Surrogate-model predictions for materials that may not exist

At the ML-r²SCAN with HSE06's shift level, a-Se$_{8}$Sn$_{14}$Te$_{78}$ (remark: a learned potential made the glass; this method failed a lab check) shows an estimated optical band gap (Tauc) of 0.33 eV.

According to ML-r²SCAN with HSE06's shift, a-Ti$_{0.57}$Bi$_{0.43}$O$_{1.785}$ (remark: a learned potential made the glass; this method failed a lab check) has an estimated optical band gap (Tauc) of 3.63 eV.

At the ML-r²SCAN with HSE06's shift level, a-Ta$_{0.53}$La$_{0.26}$Al$_{0.21}$O$_{2.03}$ (remark: a learned potential made the glass; this method failed a lab check) shows an estimated optical band gap (Tauc) of 4.98 eV.

At the ML-r²SCAN with HSE06's shift level, amorphous Si-Al-Y-O (cation ratio Si:Al:Y = 75:14:11) (remark: a learned potential made the glass; this method failed a lab check) shows an estimated optical band gap (Tauc) of 6.70 eV.

At the ML-r²SCAN with HSE06's shift level, a-YSiO$_{x}$N$_{y}$ (Y:Si = 95:5, O:N = 50:50) (remark: a learned potential made the glass; this method failed a lab check) shows an estimated optical band gap (Tauc) of 2.99 eV.

At the ML-r²SCAN with HSE06's shift level, a-Mg$_{0.67}$W$_{0.33}$O$_{1.66}$ (remark: a learned potential made the glass; this method failed a lab check) shows an estimated optical band gap (Tauc) of 4.44 eV.

At the ML-r²SCAN with HSE06's shift level, amorphous As21Ge35Te31Se13 (remark: a learned potential made the glass; this method failed a lab check) shows an estimated optical band gap (Tauc) of 0.60 eV.

At the ML-r²SCAN with HSE06's shift level, a-Ge$_{39}$Se$_{58}$Te$_{3}$ (remark: a learned potential made the glass; this method failed a lab check) shows an estimated optical band gap (Tauc) of 1.26 eV.

According to ML-r²SCAN with HSE06's shift, a-TaTiO$_{x}$N$_{y}$ (Ta:Ti = 84:16, O:N = 34:66) (remark: a learned potential made the glass; this method failed a lab check) has an estimated optical band gap (Tauc) of 2.99 eV.

According to ML-r²SCAN with HSE06's shift, amorphous Ge33Sn65Te2 (remark: a learned potential made the glass; this method failed a lab check) has an estimated optical band gap (Tauc) of 0.27 eV.

According to ML-r²SCAN with HSE06's shift, a-La$_{0.67}$Si$_{0.27}$Ti$_{0.06}$O$_{1.665}$ (remark: a learned potential made the glass; this method failed a lab check) has an estimated optical band gap (Tauc) of 5.03 eV.

According to ML-r²SCAN with HSE06's shift, a-Sr$_{0.5}$Hf$_{0.34}$Nb$_{0.16}$O$_{1.58}$ (remark: a learned potential made the glass; this method failed a lab check) has an estimated optical band gap (Tauc) of 4.82 eV.

According to ML-r²SCAN with HSE06's shift, amorphous Ge72Si24La4 oxide (remark: a learned potential made the glass; this method failed a lab check) has an estimated optical band gap (Tauc) of 5.14 eV.

According to ML-r²SCAN with HSE06's shift, amorphous Ti-Sr-O (cation ratio Ti:Sr = 85:15) (remark: a learned potential made the glass; this method failed a lab check) has an estimated optical band gap (Tauc) of 4.13 eV.

At the ML-r²SCAN with HSE06's shift level, amorphous Sb20Ge13Te67 (remark: a learned potential made the glass; this method failed a lab check) shows an estimated optical band gap (Tauc) of 0.55 eV.

According to ML-r²SCAN with HSE06's shift, amorphous Si82Ni18 oxynitride with 7% N (remark: a learned potential made the glass; this method failed a lab check) has an estimated optical band gap (Tauc) of 5.27 eV.

According to ML-r²SCAN with HSE06's shift, a-As$_{15}$Ge$_{40}$Te$_{45}$ (remark: a learned potential made the glass; this method failed a lab check) has an estimated optical band gap (Tauc) of 0.43 eV.

At the ML-r²SCAN with HSE06's shift level, a-Ge$_{18}$Se$_{62}$Te$_{20}$ (remark: a learned potential made the glass; this method failed a lab check) shows an estimated optical band gap (Tauc) of 1.28 eV.

According to ML-r²SCAN with HSE06's shift, amorphous Mg83Ag17 oxide (remark: a learned potential made the glass; this method failed a lab check) has an estimated optical band gap (Tauc) of 3.09 eV.

At the ML-r²SCAN with HSE06's shift level, a-As$_{54}$In$_{19}$Te$_{27}$ (remark: a learned potential made the glass; this method failed a lab check) shows an estimated optical band gap (Tauc) of 0.65 eV.

At the ML-r²SCAN with HSE06's shift level, a-As$_{21}$Ge$_{37}$P$_{7}$Te$_{35}$ (remark: a learned potential made the glass; this method failed a lab check) shows an estimated optical band gap (Tauc) of 0.42 eV.

At the ML-r²SCAN with HSE06's shift level, a-Hf$_{0.79}$P$_{0.21}$O$_{2.105}$ (remark: a learned potential made the glass; this method failed a lab check) shows an estimated optical band gap (Tauc) of 5.72 eV.

According to ML-r²SCAN with HSE06's shift, amorphous Al12Te39Se49 (remark: a learned potential made the glass; this method failed a lab check) has an estimated optical band gap (Tauc) of 0.80 eV.

At the ML-r²SCAN with HSE06's shift level, a-La$_{0.46}$Hf$_{0.26}$Ta$_{0.22}$Si$_{0.06}$O$_{1.88}$ (remark: a learned potential made the glass; this method failed a lab check) shows an estimated optical band gap (Tauc) of 5.22 eV.